* Nb2PtAu (P4/mmm): ML-r2SCAN cohesive energy with spin-orbit coupling 5.79 eV/atom